Estimates from a network trained on simulations for materials that may not exist:

Calculations on Mo3O10Ra (P21/c, no. 14) with ML-r²SCAN yield an ε∞ of 4.38.